BaAl2ZnCu2Te6 in C2/c was studied in ML-DFT-r2SCAN, where its polaron binding energy for electrons equals 16 meV. Within ML-DFT-r2SCAN, Lu3Ga5O12 in Ia-3d is found to have a polaron binding energy for electrons of 107 meV. Within ML-DFT-r2SCAN, Ca6Al4Si8Te3W3O43 in P-1 is found to have a polaron binding energy for electrons of 355 meV. Ra5Te4S in Imm2 was studied in ML-r2SCAN+rVV10 and r2SCAN, where its polaron binding energy for electrons equals 38 meV. Ta4Ti3Zn2C2O22 in I4/mmm was studied in ML-DFT-r2SCAN, where its polaron binding energy for electrons equals 292 meV. Within ML-r2SCAN+rVV10 and r2SCAN, K5LiAs2 in P63/mmc is found to have a polaron binding energy for electrons of 21 meV. BaB12Cl12 in P31c was studied in ML-DFT-r2SCAN, where its polaron binding energy for electrons equals 59 meV. Na2Gd2Ti3O10 in I213 was studied in ML-DFT-r2SCAN, where its polaron binding energy for electrons equals 217 meV. SrSc2SnO6 in Amm2 was studied in ML-DFT-r2SCAN, where its polaron binding energy for electrons equals 150 meV. Ca3ZnO4 in Pmn21 was studied in ML-DFT-r2SCAN, where its polaron binding energy for electrons equals 123 meV. Within ML-DFT-r2SCAN, Na3CrO4F in P-43m is found to have a polaron binding energy for electrons of 335 meV. Within ML-r2SCAN+rVV10 and r2SCAN, CdAlPSe in R3m is found to have a polaron binding energy for electrons of 13 meV.